Within ML-r2SCAN+rVV10, a cubic Ca(111)/trigonal SrMg2As2(0001) stack is found to have an interface dipole of 0.5 eV.